Machine-learning estimates, not calculations

P6/mmm HfB2(11-20) on Pnma GeS(001) by ML-estimated r2SCAN+rVV10 (remark: this method failed a lab check: work of separation) → work of separation 1.61 J/m²
I4$_{1}$/amd MoB(001) deposited on Fm$\bar{3}$m RbCl(100) by ML-estimated r2SCAN+rVV10 (remark: this method failed a lab check: work of separation) → work of separation 0.43 J/m²
Pm$\bar{3}$m Ti$_{3}$AlN(110) deposited on P6$_{3}$/mmc LaSeF(10$\bar{1}$4) by ML-estimated r2SCAN+rVV10 (remark: this method failed a lab check: work of separation) → work of separation 2.2 J/m²
Pnma CaTiO$_{3}$(001) deposited on Fm$\bar{3}$m Rb$_{2}$Se(110) by ML-estimated r2SCAN+rVV10 → work of separation 0.79 J/m²